Ba3Zr5O15 (No. 127), neutral missing O atom (VO), O-rich chemical potentials; ML-DFT (r2SCAN); formation energy without structural relaxation 1.4 eV
Ni6CrGa2 (No. 189), neutral missing Cr atom (VCr), Cr-rich chemical potentials; ML-DFT (r2SCAN); formation energy without structural relaxation 1.7 eV
GaInSb2 (No. 115), neutral missing Ga atom (VGa), Ga-rich chemical potentials; ML-r²SCAN+rVV10; formation energy without structural relaxation 2.7 eV
BaPtGa (No. 190), neutral missing Pt atom (VPt), Pt-rich chemical potentials; ML-DFT (r2SCAN); formation energy without structural relaxation 2.3 eV
MgCdTe2 (No. 160), neutral missing Te atom (VTe), Te-rich chemical potentials; ML-r²SCAN+rVV10; formation energy without structural relaxation 4.0 eV
YZr8Sc7C2N14 (No. 123), neutral missing Zr atom (VZr), Zr-rich chemical potentials; ML-DFT (r2SCAN); formation energy without structural relaxation 6 eV
Cu4NiN2Se7 (No. 1), neutral missing Ni atom (VNi), Ni-rich chemical potentials; ML-DFT (r2SCAN); formation energy without structural relaxation 1.2 eV
H4Se5O13 (No. 33), neutral missing H atom (VH), H-rich chemical potentials; ML-DFT (r2SCAN); formation energy without structural relaxation 2.8 eV
KHfO(AsO4) (No. 12), neutral missing Hf atom (VHf), Hf-rich chemical potentials; ML-DFT (r2SCAN); formation energy without structural relaxation 19 eV
SeNi2P2 (No. 139), neutral missing P atom (VP), P-rich chemical potentials; ML-DFT (r2SCAN); formation energy without structural relaxation 1.5 eV
SAsO2 (P63/mmc), neutral As vacancy, As-rich; ML-DFT (r2SCAN); formation energy without structural relaxation 5 eV
Zn6Ga (R-3m), neutral Ga vacancy, Ga-rich; ML-DFT (r2SCAN); formation energy without structural relaxation 0.7 eV
Ti3Al3B (No. 227), neutral missing Ti atom (VTi), Ti-rich chemical potentials; ML-DFT (r2SCAN); formation energy without structural relaxation 3.7 eV
HfNiN2 (No. 129), neutral missing Ni atom (VNi), Ni-rich chemical potentials; ML-DFT (r2SCAN); formation energy without structural relaxation 2.1 eV
RbBeAsO4 (No. 1), neutral missing O atom (VO), O-rich chemical potentials; ML-DFT (r2SCAN); formation energy without structural relaxation 3.7 eV
Na2LaNdTe4 (Cm), neutral Te vacancy, Te-rich; ML-DFT (r2SCAN); formation energy without structural relaxation 4.1 eV